Machine-learning estimates, not calculations

Formula	Functional	Remark	W$_{sep}$ [J m⁻²]
Pm$\bar{3}$m LaZn(110)/Pnma CoB(210)	ML-predicted r²SCAN+rVV10	-	3.2
P-6m2 WN(10-12) on P42/mnm TaO2(100)	ML-predicted r²SCAN+rVV10	-	2.24
Fm-3m TiC(100) on Pm-3n Cr3Si(100)	ML-predicted r²SCAN+rVV10	-	4.07
Cmcm SrSn(010)/I$\bar{4}$2d CuPN$_2$(100)	ML-predicted r²SCAN+rVV10	this method failed a lab check: work of separation	2.43